Estimates for ideal, clean interfaces

[ML-r2SCAN+rVV10] zircon-type HfSiO4(101)/tetragonal BaAl2Te4(100) interface: interface separation energy = 0.42 J/m^2
[ML-r2SCAN+rVV10] cubic TbHg(110)/cubic ScSe(100) interface: interface separation energy = 1.27 J/m^2
[ML-r2SCAN+rVV10] cubic YIr2(100)/PuBr3-type DyCl3(001) interface (remark: this method failed a lab check: work of separation): interface separation energy = 1.19 J/m^2
[ML-r2SCAN+rVV10] Fm-3m CoSi2(111) on Pmn21 Cu2CdGeS4(010) (remark: this method failed a lab check: work of separation): interface separation energy = 1.05 J/m^2
[ML-r2SCAN+rVV10] cubic PdCu3(111)/rhombohedral TlSbTe2(0001) interface (remark: this method failed a lab check: work of separation): interface separation energy = 0.86 J/m^2
[ML-r2SCAN+rVV10] orthorhombic Cr3C2(001)/orthorhombic AlInN2(100) [wurtzite (11-20)] interface (remark: this method failed a lab check: work of separation): interface separation energy = 2.95 J/m^2
[ML-r2SCAN+rVV10] cubic HoTe(100)/bcc Na(100) interface: interface separation energy = 0.6 J/m^2
[ML-r2SCAN+rVV10] fcc Al(100)/kesterite Cu2ZnGeTe4(001) interface (remark: this method failed a lab check: work of separation): interface separation energy = 1.11 J/m^2
[ML-r2SCAN+rVV10] cubic Mg2Ge(111)/hexagonal CdSe(0001)A interface: interface separation energy = 1.08 J/m^2
[ML-r2SCAN+rVV10] orthorhombic Mo2C(010)/trigonal HfTe2(0001) interface: interface separation energy = 1.47 J/m^2
[ML-r2SCAN+rVV10] Im-3m Fe(100) on Pm-3m TaIr3(111): interface separation energy = 4.61 J/m^2
[ML-r2SCAN+rVV10] 4H SiC(0001)A/hexagonal LiO(0001) interface: interface separation energy = 4.47 J/m^2
[ML-r2SCAN+rVV10] interface between Re(0001) and tungsten carbide-type TaN(10−10) (remark: this method has passed no lab check, and failed one on pairs that react): work of interfacial separation per unit area = 3.15 J/m^2
[ML-r2SCAN+rVV10] I4/mmm In(101) on Pm-3m LaPb3(100): interface separation energy = 1.31 J/m^2
[ML-r2SCAN+rVV10] tetragonal TiAlN2(001) [rock salt (100)]/bcc K(100) interface: interface separation energy = 0.38 J/m^2
[ML-r2SCAN+rVV10] fcc Pb(100)/orthorhombic GeS(100) interface (remark: this method failed a lab check: work of separation): interface separation energy = 0.46 J/m^2
[ML-r2SCAN+rVV10] CsCl-type HoHg(110)/cubic AuZn(100) interface: interface separation energy = 2.49 J/m^2
[ML-r2SCAN+rVV10] hcp Os(0001)/tetragonal AcOBr(001) interface (remark: this method failed a lab check: work of separation): interface separation energy = 0.37 J/m^2
[ML-r2SCAN+rVV10] bcc W(110)/rhombohedral RbTmS2(0001) interface (remark: this method failed a lab check: work of separation): interface separation energy = 0.32 J/m^2
[ML-r2SCAN+rVV10] cubic HfW2(110)/cubic TmAu(100) interface: interface separation energy = 3.91 J/m^2
[ML-r2SCAN+rVV10] P63/mmc Co(10-10) on I4/mmm In(101): interface separation energy = 2.52 J/m^2
[ML-r2SCAN+rVV10] Cmcm VB(111) on Pm-3m RuAl(100): interface separation energy = 5.9 J/m^2
[ML-r2SCAN+rVV10] orthorhombic Fe3Al2Si4(021)/fcc Ni(100) interface: interface separation energy = 5.2 J/m^2
[ML-r2SCAN+rVV10] Cmcm ZrSi(111) on P6/mmm YCu5(10-10): interface separation energy = 2.73 J/m^2
[ML-r2SCAN+rVV10] tetragonal WO3(001)/sulvanite-type Cu3TaTe4(100) interface: interface separation energy = 0.42 J/m^2
[ML-r2SCAN+rVV10] rutile RuO2(100)/rhombohedral Bi(01-12) interface: interface separation energy = 0.97 J/m^2
[ML-r2SCAN+rVV10] Im-3m Nb(111) on Pnnm CrB4(001): interface separation energy = 4.45 J/m^2
[ML-r2SCAN+rVV10] Pt3Sn(111) on CaMoO4(001) (scheelite structure) (remark: this method failed a lab check: a work of adhesion's change between two substrates): work of interfacial separation per unit area = 0.56 J/m^2
[ML-r2SCAN+rVV10] trigonal ZrTe2(0001)/cubic DyH2(111) interface: interface separation energy = 0.98 J/m^2
[ML-r2SCAN+rVV10] interface between TiAl(101) and ε-TaN-type TaN(11−20) (remark: this method has passed no lab check, and failed one on pairs that react): work of interfacial separation per unit area = 3.06 J/m^2
[ML-r2SCAN+rVV10] interface between RuAl(110) and YSi(111) (remark: this method has passed no lab check, and failed one on pairs that react): work of interfacial separation per unit area = 3.08 J/m^2
[ML-r2SCAN+rVV10] rhombohedral NaHoS2(0001)/fluorite ThO2(110) interface: interface separation energy = 0.8 J/m^2